{"compound": "NaScO2", "space_group": "R-3m", "method": "ML-DFT (r2SCAN)", "hole mass [m_e]": 1.89}
{"compound": "hexagonal thulium(0001)/hexagonal actinium chloride (10-10)", "method": "ML-r2SCAN+rVV10 with HSE06 band edges", "remark": "this method failed a lab check; 4f levels left out", "electron barrier [eV]": 1.05}
{"compound": "cubic magnesium sulfide (100) deposited on hexagonal molybdenum diselenide (0001)", "method": "ML-r2SCAN+rVV10", "remark": "this method failed a lab check", "work of separation [J/m²]": 0.33}
{"compound": "K3AsSe4", "space_group": "R3c", "system": "T = 300 K", "method": "ML-r2SCAN+rVV10", "isotopically pure lattice thermal conductivity [W/(m K)]": 0.37}
{"compound": "cubic TaIr3(111) deposited on nitrogen(111) (Fd-3m), lattice match 3", "method": "ML-r2SCAN+rVV10", "remark": "this method failed a lab check", "work of separation [J/m²]": 2.90}
{"compound": "gold", "system": "isolated Ge impurity", "method": "ML-DFT (r2SCAN)", "heat of solution from its element [eV]": 0.65}
{"compound": "cubic potassium magnesium fluoride (100) deposited on tetragonal InGaAs2(001) [zincblende (100)]", "method": "ML-r2SCAN+rVV10 with HSE06 band edges", "valence offset (film less substrate) [eV]": -5.22}
{"compound": "Pnma LaFeO3(100) on Cmc21 Si2N2O(100), fit 3", "method": "ML-r2SCAN+rVV10", "remark": "this method failed a lab check", "work of separation [J/m²]": 3.40}